# Learned estimates of DFT results for known or invented materials (not simulated directly)

[ML-r2SCAN+rVV10] monoclinic Eu1 I6 Se2 Ti1 V1 Yb1 (Cc, #9): effective mass of electrons = 4 mₑ
[ML-r²SCAN] orthorhombic Na1 O7 P2 Y1 (Pnma, #62): effective mass of electrons = 0.6 mₑ
[ML-r2SCAN+U+rVV10] rhombohedral I6 Na1 Pu1 Tl2 (R3, #146): effective mass of electrons = 27 mₑ
[ML-r2SCAN+rVV10] monoclinic Cs5 S5 U1 (C2/m, #12): effective mass of electrons = 7 mₑ